{"compound": "CdIrO6Ra3", "space_group": "P-1", "system": "at 300 K", "method": "ML-r²SCAN", "k_L (no isotope scattering) [W m⁻¹ K⁻¹]": 2.14}
{"compound": "Cr4NiS8Zn", "space_group": "F-43m", "method": "ML-r²SCAN", "shear modulus [GPa]": 42.9}
{"compound": "amorphous Ga32Se12S56", "method": "an ML model of a learned potential", "density (d) [g cm⁻³]": 3.28}
{"compound": "Ga0.375In0.625As/In0.3125Al0.1875Ga0.5As0.75Sb0.25 heterojunction grown on GaSb(001)", "method": "ML-HSE06 + spin-orbit coupling", "remark": "this method failed a lab check", "electron barrier from In0.625Ga0.375As into In0.3125Al0.1875Ga0.5As0.75Sb0.25 [eV]": 0.37}
{"compound": "BrFSn", "space_group": "P-4", "method": "ML-r²SCAN", "B_0 [GPa]": 11.9}
{"compound": "Be(0001)/Al-terminated LiAlO2(101) interface", "method": "ML-r2SCAN+rVV10 with HSE06 band edges", "electron Schottky barrier [eV]": 2.90}
{"compound": "I4mm Pb2ZrTiO6(110) [perovskite (100)] on I-42d ZnSnAs2(100)", "method": "ML-r2SCAN+rVV10 with HSE06 band edges", "hole barrier from Pb2ZrTiO6 into ZnSnAs2 [eV]": -1.74}
{"compound": "Co2S8Zn5", "space_group": "C2/m", "method": "ML-r2SCAN+U", "shear modulus [GPa]": 29.0}
{"compound": "Bi2Pt", "space_group": "I4/mmm", "method": "ML-r2SCAN+rVV10", "formation energy [eV/atom]": -0.13}
{"compound": "ZnO/In0.25Al0.5Ga0.25N heterojunction grown on ZnO(0001)", "method": "ML-HSE06 + spin-orbit coupling", "remark": "this method failed a lab check", "electron barrier from ZnO into In0.25Al0.5Ga0.25N [eV]": 0.23}
{"compound": "ordered Cd0.5Zn0.5S(001) surface", "space_group": "P-4m2", "method": "ML-r²SCAN", "surface energy per unit area [J m⁻²]": 0.64}
{"compound": "Pnma PrScO3(101) on top of Fm-3m SrO(100)", "method": "ML-r2SCAN+rVV10", "remark": "this method failed a lab check", "separation work [J m⁻²]": 1.39}
{"compound": "La", "space_group": "P6/mmm", "system": "dilute solid solution of gallium", "method": "ML-r²SCAN", "heat of solution with respect to the pure elemental solute [eV]": -0.94}
{"compound": "AuSr2Zn7", "space_group": "P-4m2", "method": "ML-r²SCAN", "plasma frequency ω_p [eV]": 5.51}
{"compound": "NaNb0.75Ta0.25O3/LaScO3 heterojunction grown on PbSnO3(001)", "method": "an ML model of a dielectric-dependent hybrid + spin-orbit coupling", "remark": "this method failed a lab check", "hole barrier from NaTa0.25Nb0.75O3 into LaScO3 [eV]": 0.30}
{"compound": "InN3Sr3", "space_group": "P-1", "method": "ML-HSE06", "electronic dielectric constant": 5.87}